1. amorphous B0.17C0.83 (density 2.632 g/cm³): ML-r2SCAN+rVV10 (remark: a learned potential made the glass) formation energy 0.5 eV/atom
2. a-Ti0.9Si0.1O2 on top of single-layer WS2: ML-r2SCAN with hybrid band edges (remark: a learned potential made the glass; this method failed a lab check) electron barrier 0.1 eV